Approximate values: calculated results with some random noise added.

Approximate r²SCAN+rVV10 with HSE06 band edges predicts the valence offset (film less substrate) for an AlAs (100)/GaSb (110) junction to be -1.3 eV.
For an AlInP₂ (100) [zincblende (110)]/CeO₂ (110) junction, the valence offset (film less substrate) expected from approximate r²SCAN+rVV10 with HSE06 band edges is about 2.74 eV.
For a Bi₂O₂S (110)/CaUO₄ (011̄2) junction, the valence offset (film less substrate) expected from approximate r²SCAN+rVV10 with HSE06 band edges is about 2.0 eV.
Based on approximate r²SCAN+rVV10 with HSE06 band edges, the valence offset (film less substrate) for a WS₂ (0001)/SiGe (110) junction is estimated at about 0.43 eV.
The approximate r²SCAN+rVV10 with HSE06 band edges functional places the valence offset (film less substrate) for F-43m AlSb(110) on I-42d CdSnP2(101) at about 0.80 eV.
In the case of a Cs₂Se₃ (010)/tetragonal PbTiO₃ (100) junction, the valence offset (film less substrate) from approximate r²SCAN+rVV10 with HSE06 band edges is 0.94 eV.
For the valence offset (film less substrate) for Pnma Sb2S3(100) on R-3m Bi2GeTe4(0001), the approximate r²SCAN+rVV10 with HSE06 band edges value is -0.46 eV.
Note on a Gd₃BiO₃ (100)/SiS₂ (010) junction (remark: 4f levels left out): valence offset (film less substrate) with approximate r²SCAN+rVV10 with HSE06 band edges is about 3.56 eV.
With approximate r²SCAN+rVV10 with HSE06 band edges, the valence offset (film less substrate) for a hexagonal BN (0001)/CuAlS₂ (101) junction is -0.28 eV.
At the approximate r²SCAN+rVV10 with HSE06 band edges level, the valence offset (film less substrate) for a LaYO₃ (110)/MgMoN₂ (101̄0) junction is about -4.1 eV.
Approximate r²SCAN+rVV10 with HSE06 band edges puts the valence offset (film less substrate) for a Si (111)/TeO₂ (110) junction at 2.28 eV.
Within approximate r²SCAN+rVV10 with HSE06 band edges, the valence offset (film less substrate) for a PbS (100)/InGaP₂ (100) [zincblende (110)] junction comes to about 0.66 eV.
Applied to a Si₂CN₄ (100)/SrMg₂Bi₂ (0001) junction, approximate r²SCAN+rVV10 with HSE06 band edges gives the valence offset (film less substrate) as -3.0 eV.
Based on approximate r²SCAN+rVV10 with HSE06 band edges, the valence offset (film less substrate) for a hexagonal BN (0001)/AcOCl (001) junction is estimated at 0.57 eV.
[approximate r²SCAN+rVV10 with HSE06 band edges] The valence offset (film less substrate) for a CoF₂ (100)/CdCl₂ (0001) junction is 1.0 eV.
With approximate r²SCAN+rVV10 with HSE06 band edges, the valence offset (film less substrate) for P212121 Ag2GeO3(011) on Pnma SnSe(100) is about -1.2 eV.
This section concerns a cubic GaN (110)/YPtSb (110) junction, whose valence offset (film less substrate) in approximate r²SCAN+rVV10 with HSE06 band edges is about -2.3 eV.
In approximate r²SCAN+rVV10 with HSE06 band edges, the valence offset (film less substrate) associated with a Ba₂ZrO₄ (001)/FeSe₂ (101) junction is -0.75 eV.
